Learned estimates of DFT results for possibly hypothetical materials

[ML-r²SCAN] CrN2Th in Pmmn, (310)-oriented surface: work function = 3.11 eV
[ML-r²SCAN] Hf2Si4Zn in Cmcm, (061)-oriented surface: work function = 4.48 eV